Within ML-r2SCAN meta-GGA, MnSbPt9Au2 (P4/mmm) is found to have an ω_p of 4.4 eV. Within ML-r2SCAN+rVV10, melt-quenched amorphous Al0.69B0.14Li0.09Si0.08O1.45 (remark: a learned potential made the glass) is found to have a ρ of 2.8 g cm⁻³. Within ML-r2SCAN+rVV10 with HSE06 band edges, F-43m GaSb(100) on P-3m1 HfS2(0001) is found to have a valence band lineup (GaSb measured from HfS2) of 1.8 eV. Within ML-r2SCAN with hybrid band edges, the a-Pr2Si2O7/Si3Ge insulator-semiconductor interface (remark: a learned potential made the glass; this method failed a lab check; 4f levels left out) is found to have a conduction-band offset ΔE_c (barrier for electrons) of 2.6 eV. Within ML-r2SCAN+rVV10 with HSE06 band edges, the Pt3Sn(111)/Zr-terminated SrZrO3(101) interface is found to have an electron barrier height of 2.6 eV. Within ML-r2SCAN with HSE06's shift, amorphous As45Sc29Y26 oxynitride with 46% N (remark: a learned potential made the glass; this method failed a lab check) is found to have a predicted Tauc gap of 3.4 eV. Within ML-r2SCAN meta-GGA, MnAu8In2 (Immm) is found to have an ω_p of 5.8 eV. Sr3Ca6Zn3Sb8P4 (P2_12_12_1) (at 300 K) was studied in ML-r2SCAN+rVV10, where its lattice thermal conductivity κ_pure of isotopically pure material equals 1.5 W m⁻¹ K⁻¹. Within ML-r2SCAN meta-GGA, SrLaMgPo2Rh (P3) is found to have a high-frequency relative permittivity of 13. Within ML-r2SCAN with HSE06 band edges, Br on the Se site in MgSc2Se4 (Fd-3m) (remark: further charges may be stable) is found to have a (0/+) defect level above the top of the valence band of 2.0 eV. Within ML-HSE06 + SOC, a GaAsSb (Sb content 31.25%)/Al0.625Ga0.375As0.5625Sb0.4375 heterostructure, coherently strained to (110)-oriented InP (remark: this method failed a lab check) is found to have a conduction band lineup (Al0.625Ga0.375As0.5625Sb0.4375 measured from GaAs0.6875Sb0.3125) of 0.7 eV. the C2/c SrGa4O7(100)/Cmm2 V2MoO8(010) heterointerface was studied in ML-r2SCAN+rVV10 with HSE06 band edges, where its valence band lineup (SrGa4O7 measured from V2MoO8) equals -0.3 eV. Within ML-HSEsol, LuAgS2 (I-4) (remark: without LO-TO splitting) is found to have a highest optical phonon frequency at Γ of 325 cm^-1. Within ML-r2SCAN+rVV10, a (010) slab of C8H5N4NaO4 (P-1) is found to have a surface energy γ of 0.2 J/m2. Within ML-r2SCAN+rVV10, a film of Fm-3m K2PdCl6(110) on Pm-3m BaZrO3(110) (remark: this method failed a lab check) is found to have a work of separation per unit area of 0.6 J/m2. Within ML-r2SCAN meta-GGA, the (131) surface of Ba3MgCu (Fmmm) is found to have a H adsorption energy (r2SCAN) of -0.7 eV. Within ML-HSE06 hybrid DFT, the (010) surface of K2Sc2Mn17SbO40 (Cmmm) (from the bulk band edges) is found to have an ionization potential of 5.7 eV. the R-3m Ba3Nb2O8(0001)/P-31m CdAs2O6(10-10) heterointerface was studied in ML-r2SCAN+rVV10 with HSE06 band edges, where its valence band lineup (Ba3Nb2O8 measured from CdAs2O6) equals 3.5 eV. Within ML-r2SCAN meta-GGA, a (010) slab of LiCaAlSb2 (P-1) is found to have an ionization potential of 3.9 eV. the a-SiO2/Ca3Zr interface was studied in ML-r2SCAN meta-GGA (remark: a learned potential made the glass; this method failed a lab check), where its effective metal work function equals 3.0 eV. amorphous BaO on monolayer WS2 was studied in ML-r2SCAN with hybrid band edges (remark: a learned potential made the glass; this method failed a lab check), where its conduction-band offset ΔE_c (barrier for electrons) equals 2.4 eV. Ti(0001) on Ti-ended PbTiO3(100) (tetragonal perovskite structure) was studied in ML-r2SCAN+rVV10 (remark: this method failed a lab check), where its interface separation energy equals 3.2 J/m2. Within ML-HSE06 hybrid DFT, Sr4ZnSc3O12 (Im-3m) is found to have a predicted energy band gap of 0.0 eV. Within ML-r2SCAN meta-GGA, BaCaZnF6 (I-4) is found to have a CBM effective mass of 0.6 m₀. Within ML-r2SCAN meta-GGA, K2Gd4Cu4S9 (C2/m) (at 300 K) is found to have a lattice thermal conductivity κ_pure of isotopically pure material of 1.6 W m⁻¹ K⁻¹. Within ML-r2SCAN+rVV10, melt-quenched amorphous HfYSrOxNy (Hf:Y:Sr = 84:11:5, O:N = 94:6) (remark: a learned potential made the glass) is found to have an elastic modulus (E) of 141 GPa. Within ML-r2SCAN with HSE06 band edges, PtSn4 in contact with GaAs(100) (remark: this method failed a lab check) is found to have an electron barrier height of 0.7 eV. Within ML-r2SCAN meta-GGA, Zr2PdAg9 (P4/mmm) is found to have a predicted energy band gap of 0.0 eV. Mg4Ti15WN20 (P4/m) was studied in ML-r2SCAN meta-GGA, where its compression modulus equals 278 GPa. Within ML-r2SCAN+rVV10 with HSE06 band edges, Ag on Ba's site in Ba2ZnSb2 (Ibam) (in the growth that favours it most) (remark: further charges may be stable) is found to have a defect formation energy at mid-gap of 1.1 eV. amorphous Al56Si44 oxynitride with 76% N was studied in ML-r2SCAN with HSE06's shift (remark: a learned potential made the glass; this method failed a lab check), where its predicted Tauc gap equals 4.5 eV. A (101) slab of Tl3AsSe4 (Pnma) (from the bulk band edges) was studied in ML-r2SCAN+rVV10, where its ionization potential equals 4.9 eV.